Rough figures, taken from calculations and perturbed at random

* YOF (R-3m), La migration by the vacancy mechanism, rhombohedral, on Y's site, paired with a vacancy of Y, charge -3: approximate HSE06 migration barrier (within the (0 0 1) plane) 3.53 eV
* 4H-SiC, vacancy-mediated oxygen diffusion on the carbon sublattice, 2+ charge state: approximate r2SCAN migration barrier (within the (0 0 1) plane) 4.3 eV
* LaAlO3 (R-3c), Li migration by the interstitial mechanism, rhombohedral, charge +1: approximate r2SCAN migration barrier (in all three dimensions) 1.03 eV
* zinc-blende GaAs, Pt_i migration, neutral charge state: approximate r2SCAN migration barrier (in all three dimensions) 0.47 eV
* Mo (Im-3m), Pt migration by the vacancy mechanism, bcc, on Mo's site, paired with a vacancy of Mo: approximate r2SCAN migration barrier (in all three dimensions) 1.58 eV
* tetragonal SrTiO3, B_i migration, 3+ charge state: approximate HSE06 migration barrier (in all three dimensions) 2.23 eV
* rock-salt MgO, Pt_i migration, 2+ charge state: approximate HSE06 migration barrier (in all three dimensions) 1.04 eV
* zinc-blende ZnTe, S_i migration, 2- charge state: approximate r2SCAN migration barrier (in all three dimensions) 1.05 eV
* ordered zinc-blende SiGe, Co_i migration, 1+ charge state, unpaired electrons: 2: approximate r2SCAN migration barrier (in all three dimensions) 0.55 eV
* zinc-blende InP, interstitial vanadium diffusion, 2+ charge state, unpaired electrons: 3: approximate r2SCAN migration barrier (in all three dimensions) 1.36 eV
* corundum Al2O3, vacancy-mediated sulfur diffusion on the oxygen sublattice, 2+ charge state: approximate r2SCAN migration barrier (in all three dimensions) 2.34 eV
* fluorite-type CaF2, Zr_i migration, 2+ charge state, unpaired electrons: 2: approximate r2SCAN (remark: r2SCAN's barrier changed by -0.58 eV from the smaller supercell to the larger, so it may not be converged in the cell's size; The lowest form's or the saddle's largest moves, in the smaller cell and then in HSE06, add up to over 0.8 Å, so HSE06's value is less sure) migration barrier (in all three dimensions) 3.53 eV
* HfZrO4 (Pc), Si migration by the interstitial mechanism, ordered ferroelectric, charge +4: approximate r2SCAN migration barrier (along [1 0 0]) 1.96 eV
* β-Si3N4, vacancy-mediated sulfur diffusion on the nitrogen sublattice, 2+ charge state: approximate r2SCAN migration barrier (in all three dimensions) 5.79 eV
* diamond-cubic Si, Ge_i migration, 2+ charge state: approximate r2SCAN (remark: In r2SCAN, at the highest saddle, a mostly empty level lies below the host's valence edge, so the defect may not quite hold this charge there) migration barrier (in all three dimensions) 1.46 eV
* ordered crystalline InGaZnO4, Hf_i migration, 4+ charge state: approximate HSE06 (remark: In r2SCAN a form with the displaced host atom further from the guest, or the host further rearranged, lies up to 0.9 eV below the lowest compact form) migration barrier (along [0 1 0]) 1.43 eV
* bixbyite Sc2O3, Na_i migration, 1+ charge state: approximate HSE06 migration barrier (in all three dimensions) 1.82 eV
* rutile TiO2, vacancy-mediated indium diffusion on the titanium sublattice, 5- charge state: approximate r2SCAN (remark: The guest and the vacancy have formal charges of one sign, so they may repel, and be kept together only by the definition) migration barrier (in all three dimensions) 2.05 eV
* monoclinic HfO2, Mn_i migration, 3+ charge state, unpaired electrons: 4: approximate HSE06 migration barrier (within the (1 0 0) plane) 3.23 eV
* zinc-blende BAs, Si_i migration, neutral charge state: approximate HSE06 migration barrier (in all three dimensions) 2.08 eV
* diamond-cubic C, vacancy-mediated boron diffusion on the carbon sublattice, 2- charge state, unpaired electrons: 1: approximate HSE06 migration barrier (in all three dimensions) 4.09 eV
* rutile SnO2, Fe_i migration, 3+ charge state, unpaired electrons: 5: approximate HSE06 migration barrier (along [0 0 1]) 0.24 eV
* rock-salt TiN, vacancy-mediated zinc diffusion on the titanium sublattice: approximate r2SCAN migration barrier (in all three dimensions) 3.73 eV
* zinc-blende GaSb, S_i migration, neutral charge state: approximate r2SCAN (remark: The final single points moved r2SCAN's barrier by -0.23 eV, so it depends on the k-points, or on which electronic state a run finds) migration barrier (in all three dimensions) 0.95 eV